Estimates, from a fitted model

Columns: ML-estimated enthalpy of formation [eV/atom]; ML-estimated volume per atom [Å³]; ML-estimated characteristic Debye temperature [K]; ML-estimated shear modulus [GPa]
MgPbO3 is -1.82 12.03 407 67
Li16.42Si3.8Ge0.2 is -0.24 16.00 498 21.2
Pr25FeO39 is -3.61 15.85 365 49.7
MgP2 is -0.53 22.4 412 24.9
Mn3TeSe6 is -0.53 23.2 221 23.2
LuMg2 (P6_3/mmc, hexagonal) is -0.09 25.0 269 26.8
Li4Cu3Ge is -0.22 13.44 359 29.8
Sr2Nb2S7 is -1.56 22.7 271 23.9
LiHgO is -1.20 15.32 188 16.9
Pd(NO3)2 is -0.33 12.62 245 11.0
La2Bi is -0.88 33.5 181 26.4
Mo1.38Pt0.62 is -0.17 15.34 368 108
HgH is 0.18 16.08 113 8.2
TlSn2Cl5 is -1.13 28.2 153 9.7
AlCaNi4 is -0.37 14.12 407 59
ZnCu3 is -0.09 12.29 322 45.4
NiMn13 is -0.06 12.66 433 74
AlS is -1.22 20.9 323 21.3
NaAgSe is -0.68 21.8 215 17.6
Cu0.6In0.2Zn0.14Sn0.06 is -0.09 14.70 284 43.2
SrAl12O19 is -3.48 9.26 856 120
N2Cl2O4 is -0.10 17.05 182 4.71
MnAl2 (P6/mmm, hexagonal) is -0.21 14.26 527 70
HgSb is 0.01 28.2 140 17.5
Er2Sc3GaS2O13 is -3.00 12.32 435 49.2
Sb3Cl7 is -0.89 28.9 157 7.5
Rb6Gd4Al3Fe3O18 is -2.73 15.69 368 39.8
Ca4TiSn3 is -0.63 29.1 253 25.7
VH3O4 is -1.56 9.57 406 19.4
RbIF4 is -2.00 19.61 162 7.9
NaGaCl4 is -1.65 27.2 178 5.7
RbHoF4 is -3.97 16.88 276 22.8